Estimates for ideal, clean interfaces

When Im-3m Li(110) on Cmc21 Si2N2O(110) is calculated with ML-estimated r²SCAN+rVV10 (remark: this method failed a lab check: work of separation), the work of interfacial separation is 2.38 J m⁻².

When Ti3InN(100) on top of Hf2N2S(0001) is calculated with ML-estimated r²SCAN+rVV10 (remark: this method failed a lab check: work of separation), the work of interfacial separation is 3.03 J m⁻².

We ran ML-estimated r²SCAN+rVV10 on the interface between V(110) and Ga-terminated Ti2GaC(0001) (remark: this method has passed no lab check, and failed one on pairs that react) and found that its work of separation (WoS) is 4.05 J m⁻².

We ran ML-estimated r²SCAN+rVV10 on TiH2(101) on top of Ta3N5(001) (remark: this method failed a lab check: work of separation) and found that its work of interfacial separation is 1.94 J m⁻².

We ran ML-estimated r²SCAN+rVV10 on I4/mmm In(110) on P63/mmc MoSe2(0001) (remark: this method failed a lab check: work of separation) and found that its work of interfacial separation is 0.41 J m⁻².

When the interface between Ce(001) and NaF(001) is calculated with ML-estimated r²SCAN+rVV10 (remark: this method failed a lab check: a work of adhesion's change between two substrates), the work of separation (WoS) is 0.51 J m⁻².

When R-3m PdCoO2(01-12) on F-43m NbFeSb(110) is calculated with ML-estimated r²SCAN+rVV10 (remark: this method failed a lab check: work of separation), the work of interfacial separation is 2.88 J m⁻².

When Cu(111) on TiSi2(111) (C54 structure) is calculated with ML-estimated r²SCAN+rVV10 (remark: this method has passed no lab check, and failed one on pairs that react), the work of separation (WoS) is 2.81 J m⁻².

When Au(001) on BN(0001) (layered boron nitride structure) is calculated with ML-estimated r²SCAN+rVV10 (remark: this method failed its lab check), the work of separation (WoS) is 0.48 J m⁻².

We ran ML-estimated r²SCAN+rVV10 on PdHg(101) on top of KCl(100) (remark: this method failed a lab check: work of separation) and found that its work of interfacial separation is 0.36 J m⁻².

We ran ML-estimated r²SCAN+rVV10 on Pnma Ni2Si(101) on Immm Li2PdO2(011) (remark: this method failed a lab check: work of separation) and found that its work of interfacial separation is 1.11 J m⁻².

We ran ML-estimated r²SCAN+rVV10 on BiTi8O7(010) on top of Li2PdO2(001) (remark: this method failed a lab check: work of separation) and found that its work of interfacial separation is 1.58 J m⁻².